* CoZn6Mg7La4 (Pm-3m): ML-r²SCAN volume 22.8 Å³ per atom
* KVTiF10 (Pnma): ML-r²SCAN volume 14.6 Å³ per atom
* Co7Si3Ge (Pmma): ML-r2SCANh volume 10.7 Å³ per atom
* Bi5In4La7Se4 (C2/m): ML-r2SCAN+rVV10 volume 31.5 Å³ per atom